Estimated by a model fitted to DFT

Crystal & Space group & Case & Method & Remark & Transition level above valence band (+1/0) [eV] \\
\hline
monoclinic HfO2 & P21/c & (Mn_i–Sn_Hf) defect complex & ML-predicted hybrid DFT (HSE06) & shallow levels aren't counted & 3.42 \\